Estimated by a model fitted to DFT

1. Pm-3m TaIr3(111) on I4/mcm Ir3Si(101): ML-estimated r²SCAN+rVV10 work of separation 5.73 J/m²
2. Ni(111) bonded to ZrC(001) (rock salt structure): ML-estimated r²SCAN+rVV10 (remark: this method has passed no lab check, and failed one on pairs that react) work of separation 3.15 J/m²
3. tetragonal CdZnTe2(112) [zincblende (110)]/tetragonal InGaSb2(100) [zincblende (110)]: ML-estimated r²SCAN+rVV10 work of separation 0.98 J/m²
4. body-centered cubic Na(110)/rutile-type IrO2(101): ML-estimated r²SCAN+rVV10 work of separation 2.27 J/m²
5. hexagonal Zn(0001)/tetragonal YSi2(001): ML-estimated r²SCAN+rVV10 work of separation 1.49 J/m²
6. pyrochlore Bi2Ir2O7(111)/trigonal CaIr2P2(10-10): ML-estimated r²SCAN+rVV10 (remark: this method failed a lab check: work of separation) work of separation 2.03 J/m²
7. Sb(0001) on HfGeO4(001) (scheelite structure): ML-estimated r²SCAN+rVV10 (remark: this method failed a lab check: a work of adhesion's change between two substrates) work of separation 0.29 J/m²
8. orthorhombic Mo2C(010)/413 MAX phase AlTi4N3(0001): ML-estimated r²SCAN+rVV10 work of separation 5.06 J/m²
9. Pm-3m NbRh3(110) on P63/mmc Cd(10-11): ML-estimated r²SCAN+rVV10 work of separation 3.34 J/m²
10. P63/mmc NbSe2(0001) on Pm-3m HfIr3(111): ML-estimated r²SCAN+rVV10 work of separation 2.03 J/m²
11. cubic CsF(110)/tetragonal CuInSe2(110): ML-estimated r²SCAN+rVV10 work of separation 0.66 J/m²
12. hexagonal LaZn5(10-10)/B1 LiF(100): ML-estimated r²SCAN+rVV10 (remark: this method failed a lab check: work of separation) work of separation 0.58 J/m²
13. α-W(100)/cubic BaF2(110): ML-estimated r²SCAN+rVV10 (remark: this method failed a lab check: work of separation) work of separation 0.98 J/m²
14. orthorhombic WTe2(001)/cubic PbTe(100): ML-estimated r²SCAN+rVV10 (remark: this method failed a lab check: work of separation) work of separation 0.29 J/m²
15. cubic YZn(100)/cubic SrTiO3(100): ML-estimated r²SCAN+rVV10 (remark: this method failed a lab check: work of separation) work of separation 2.48 J/m²
16. I4/mmm Ba2SnO4(001) on R-3m CuAlO2(01-12): ML-estimated r²SCAN+rVV10 work of separation 0.83 J/m²
17. P-3m1 Ta2C(0001) on Imm2 Cu2GeTe3(121): ML-estimated r²SCAN+rVV10 work of separation 2.94 J/m²
18. rhombohedral LaAlO3(01-12)/orthorhombic InPO4(011): ML-estimated r²SCAN+rVV10 work of separation 1.73 J/m²
19. cubic LaPb3(110)/cubic ZrO2(110): ML-estimated r²SCAN+rVV10 (remark: this method failed a lab check: work of separation) work of separation 1.51 J/m²
20. orthorhombic ScGe(010)/antifluorite Rh2P(111): ML-estimated r²SCAN+rVV10 work of separation 2.6 J/m²
21. Cmc21 Si2N2O(100) on P-3m1 SrMg2Bi2(0001): ML-estimated r²SCAN+rVV10 work of separation 1.77 J/m²
22. P63/mmc Ru(10-11) on R-3c RhF3(01-12): ML-estimated r²SCAN+rVV10 (remark: this method failed a lab check: work of separation) work of separation 2.01 J/m²
23. hexagonal Co(10-11)/layered hexagonal MgMoN2(10-12): ML-estimated r²SCAN+rVV10 (remark: this method failed a lab check: work of separation) work of separation 2.75 J/m²
24. R32 Ni3Se2(10-11) on I-42m Cu2HgSiTe4(001): ML-estimated r²SCAN+rVV10 (remark: this method failed a lab check: work of separation) work of separation 0.94 J/m²